Machine-learning estimates, not calculations

F-43m BP(110) on F-43m AgI(110) by ML-predicted r²SCAN+rVV10 -> separation work 0.62 J/m²
fcc platinum(100)/cubic indium phosphide (111)B by ML-predicted r²SCAN+rVV10 (remark: this method failed a lab check: work of separation) -> separation work 3.35 J/m²
orthorhombic iridium monosilicide (011)/1T-PdTe2(0001) by ML-predicted r²SCAN+rVV10 -> separation work 1.3 J/m²
tetragonal tungsten monoboride (112)/tetragonal trinickel phosphide (110) by ML-predicted r²SCAN+rVV10 -> separation work 3.39 J/m²
P63/mmc Zr(0001) on Cmcm HfSi2(021) by ML-predicted r²SCAN+rVV10 -> separation work 3.82 J/m²
cubic titanium nitride (100)/delafossite cuprous chromite (1-102) by ML-predicted r²SCAN+rVV10 (remark: this method failed a lab check: work of separation) -> separation work 2.12 J/m²
MoSi2-type TaNi2(110)/cubic vanadium dihydride (111) by ML-predicted r²SCAN+rVV10 -> separation work 3.4 J/m²
B2 ErMg(110)/antifluorite magnesium silicide (110) by ML-predicted r²SCAN+rVV10 (remark: this method failed a lab check: work of separation) -> separation work 1.89 J/m²
tetragonal lithium cyanamide (101)/rhombohedral rhodium trifluoride (01-12) by ML-predicted r²SCAN+rVV10 -> separation work 1.37 J/m²
L12 NbIr3(110)/fcc aluminum(111) by ML-predicted r²SCAN+rVV10 -> separation work 5.33 J/m²
tetragonal Ta2Ni(110)/tetragonal Ba2ZrO4(001) by ML-predicted r²SCAN+rVV10 (remark: this method failed a lab check: work of separation) -> separation work 1.99 J/m²
orthorhombic platinum silicide (011)/FeB-type zirconium monogermanide (001) by ML-predicted r²SCAN+rVV10 -> separation work 2.08 J/m²